Properties predicted by machine learning (not first-principles results)

When the (110) surface plane of ScMgTi2N [P4/mmm] is calculated with ML-r2SCAN, the workfunction is 3.29 eV. We ran ML-r²SCAN with HSE06 band edges on substitutional vanadium on the scandium site in ScBO3 [R-3c] (remark: further charges may be stable) and found that its (+1/0) donor level above the valence band is 2.36 eV. When t-HfO2(100) with a CaMg2As2(10-11) overlayer is calculated with ML-r²SCAN+rVV10 with HSE06 band edges, the valence band lineup (CaMg2As2 measured from HfO2) is 3.71 eV. We ran ML-r²SCAN+rVV10 on one calcium and one zirconium atom with their lattice sites swapped in ZrCaZnLa2 [Cmc21] (charge: 0) and found that its close anti-site pair energy is 0.29 eV. When BiInHf2O8 [P2] is calculated with ML-r²SCAN, quasi-harmonic to first order, the mean linear thermal expansion coefficient at room temperature from r2SCAN is 4.5 ppm/K. When Rh2Al2Bi [I-4m2] is calculated with ML-r²SCAN+rVV10, the shear modulus G is 39.8 GPa. We ran ML-HSE06 on Pb4AgCuO6 [Cmcm] and found that its predicted energy gap is 2.15 eV. We ran ML-r2SCAN on the a-Al2O3/crystalline Ta3Pd interface, interfacial oxygen 7 nm⁻² (remark: a learned potential made the glass; this method failed a lab check) and found that its effective work function is 4.22 eV. When Gd2OSeF2 [P63/m] is calculated with ML-r2SCAN, the predicted energy gap is 2.88 eV. When K3Cu2YbO6 [C2/m] is calculated with ML-r2SCAN, the m_e* is 5.3 m0. When WB2 [P6/mmm] is calculated with ML-r2SCAN, the direction-averaged coefficient of linear thermal expansion (CLTE) at room temperature is 7.0 ppm/K. When amorphous SiSrTaOxNy (Si:Sr:Ta = 68:24:8, O:N = 67:33) is calculated with ML-r2SCAN (remark: a learned potential made the glass), the per-atom formation energy is -2.35 eV atom⁻¹. When Zn4MnOSe4 [Cm] is calculated with ML-r2SCAN, the predicted energy gap is 1.16 eV. We ran ML-r2SCAN on amorphous In0.41Hf0.41Ga0.18O1.705 (remark: a learned potential made the glass) and found that its static relative permittivity is 16.6. We ran ML-r2SCAN on the a-Al2O3/AlLa interface (remark: a learned potential made the glass; this method failed a lab check) and found that its effective work function is 3.37 eV. When La5Al9 [R-3m] is calculated with ML-r2SCAN, the ρ(300 K) is 81 micro-ohm cm. We ran ML-PBEsol on YAg2VO5 [I4/mcm] and found that its formation enthalpy is -1.93 eV atom⁻¹. We ran an ML model of a dielectric-dependent hybrid + spin-orbit coupling on β-Ga2O3/β-AlIn0.25Ga0.75O3 on β-Al0.25In0.25Ga1.5O3(−201) (remark: this method failed a lab check) and found that its valence band lineup (β-Ga2O3 measured from β-AlIn0.25Ga0.75O3) is 0.08 eV. We ran ML-r²SCAN+rVV10 with HSE06 band edges on Cmcm Zr3AlN(001) on P63/mmc BaAgSb(10-10) (remark: this method failed a lab check) and found that its Schottky barrier Φ_n is 0.41 eV. We ran ML-r²SCAN+rVV10 on a stack of two SeBi2I4 monolayers (remark: this method failed a lab check) and found that its separation work is 0.208 J m⁻². We ran ML-r²SCAN with hybrid band edges on amorphous Hf0.6Al0.4O1.8 on monolayer WS2 (remark: a learned potential made the glass; this method failed a lab check) and found that its conduction band offset (CBO, Hf0.6Al0.4O1.8 relative to WS2) is 1.97 eV. We ran an ML model of a dielectric-dependent hybrid + spin-orbit coupling on the β-Al1.5Ga0.5O3/β-Al0.75Ga1.25O3 heterojunction, pseudomorphic on β-Ga2O3(010) (remark: this method failed a lab check) and found that its valence band lineup (β-Al1.5Ga0.5O3 measured from β-Al0.75Ga1.25O3) is -0.15 eV. When the TiAl/c-BN(110) contact is calculated with ML-r2SCAN, the interfacial energy σ is 2.47 J m⁻². When AcAlF6 [R-3m] is calculated with ML-r2SCAN, the hole eff. mass is 2.77 m0.